Machine-learning estimates:

- CaZn2HgTe2Se4 (space group P-31c): ML-HSE06 estimated minimum direct band gap with spin-orbit coupling 1.0 eV
- Ag2GeSiTe2Se2 (space group C2): ML-r2SCAN+rVV10 estimated minimum direct band gap with spin-orbit coupling 0.8 eV
- SrAg2GeTeS3 (space group P1): ML-HSE06 estimated minimum direct band gap with spin-orbit coupling 1.3 eV
- Ba2YAlTe5 (space group Cmc2_1): ML-r2SCAN+rVV10 estimated minimum direct band gap with spin-orbit coupling 1.1 eV
- KSrNb2O6F (space group Immm): ML-HSE06 estimated minimum direct band gap with spin-orbit coupling 4.1 eV
- SrZnAsO (space group P-3m1): ML-HSE06 estimated minimum direct band gap with spin-orbit coupling 0.7 eV
- TlRbHgF6 (space group P42nm): ML-HSE06 estimated minimum direct band gap with spin-orbit coupling 3.8 eV
- KTaTeBr4 (space group C2): ML-HSE06 estimated minimum direct band gap with spin-orbit coupling 2.1 eV